Task: estimate the ML-r²SCAN+rVV10 result for tetragonal AlPt7(113) (space group No. 123).
Answer: surface energy 2.10 J m-2

Task: estimate the ML-r²SCAN+rVV10 result for I4/mmm MoSi2(110) on Fm-3m NdSb(100) (remark: this method failed a lab check).
Answer: work of separation per unit area 1.71 J m-2

Q: What does ML-DFT (r2SCAN) give for monoclinic Sr2ZnTl2Sn (space group No. 8)?
A: The plasma frequency is 1.84 eV.

Task: estimate the ML-hybrid DFT (HSE06) result for carbon at the arsenic position (CAs) in monoclinic BaZn2(AsO4)2 (space group No. 14) (remark: further charges may be stable).
Answer: (+/0) level relative to the valence band maximum 1.01 eV

Task: estimate the ML-r²SCAN+rVV10 result for Pnma SrZnO2(001) on an I4mm Pb2ZrTiO6(100) [perovskite (110)] substrate, coincidence cell 3 (remark: this method failed a lab check).
Answer: work of separation per unit area 2.32 J m-2

Q: What does ML-r²SCAN with HSE06's shift give for amorphous Bi90Ba10 oxide (remark: a learned potential made the glass; this method failed a lab check)?
A: The predicted Eg (Tauc) is 2.94 eV.

Q: What does an ML model of a dielectric-dependent hybrid + spin-orbit coupling give for KNbO3/NaTaO3 on CaHfO3(001) (remark: this method failed a lab check)?
A: The electron barrier from KNbO3 into NaTaO3 is 0.98 eV.

Task: estimate the ML-r²SCAN+rVV10 result for monoclinic CsHPuBr5 (space group No. 15).
Answer: electron band mass 24.9 mₑ

Task: estimate the ML-DD-RSH-CAM result for nitrogen at the oxygen position (NO) in rhombohedral Sr7Hf(BO3)6 (space group No. 148) (remark: further charges may be stable).
Answer: (+/0) level relative to the valence band maximum 1.95 eV

Q: What does ML-DFT (r2SCAN) give for melt-quenched amorphous GeSeS (atomic ratio Ge:Se:S = 12:23:65) (remark: a learned potential made the glass)?
A: The total dielectric constant (electronic + ionic) is 5.68.

Task: estimate the ML-DFT (r2SCAN) result for Ta3Zn on amorphous HfO2 (remark: a learned potential made the glass; this method failed a lab check).
Answer: Φm,eff 3.77 eV

Q: What does ML-r²SCAN+rVV10 give for orthorhombic K4Au2OSb (space group No. 38)?
A: The predicted energy gap is 0.54 eV.

Q: What does ML-DFT (r2SCAN) give for the Ta3Au/Ga2AsP(110) metal-semiconductor junction?
A: The interfacial energy per unit area (γ_int) is 0.80 J m-2.

Task: estimate the ML-r²SCAN+rVV10 result for melt-quenched amorphous GeTeSe (atomic ratio Ge:Te:Se = 4:35:61) (remark: a learned potential made the glass).
Answer: per-atom formation energy 0.05 eV/atom

Task: estimate the ML-r²SCAN+rVV10 with HSE06 band edges result for gallium at the silver position (GaAg) in monoclinic Ag2CdGeTe2Se2 (space group No. 5) (remark: further charges may be stable).
Answer: (+/0) level relative to the valence band maximum 0.65 eV

Task: estimate the ML-r²SCAN+rVV10 result for Ibam SiS2(100) on a R-3 CaMgC2O6(10-14) substrate (remark: this method failed a lab check).
Answer: work of separation per unit area 0.21 J m-2